These calculated values have been blurred a little, so none is exact

monoclinic HfO2 (P21/c), La on Hf's site next to a vacancy of O | approximate HSE06 | (-/0) CTL above the VBM: 4.87 eV